Learned estimates of DFT results (not calculations).

[ML-r²SCAN] Ba2Ag5Ga3 (space group P-4m2), (100) surface: work function = 3.36 eV
[ML-r2SCAN+rVV10] Hg3Bi4Sb2 (space group P-1), (11-1) surface: work function = 4.17 eV